Estimated by a model fitted to DFT

Task: estimate the surrogate r2SCAN+rVV10 result for hexagonal Tm (10-11) on hexagonal WC (10-11).
Answer: work of interfacial separation 3.79 J m-2

Q: What does surrogate r2SCAN+rVV10 give for Y (0001) on brookite-structured TiO2 (001) (remark: this method failed a lab check: a work of adhesion's change between two substrates)?
A: The work of separation (WoS) is 2.81 J m-2.